Predictions of a model fitted to DFT for materials that may not exist (not simulated directly):

At the ML-HSE06 level, CoMg<sub>30</sub>AgO<sub>32</sub> (P4/mmm) shows an ε<sub>inf</sub> of 3.16.

At the ML-HSE06 level, TiGe<sub>2</sub>N<sub>4</sub> (P2<sub>1</sub>/m) shows an ε<sub>inf</sub> of 5.57.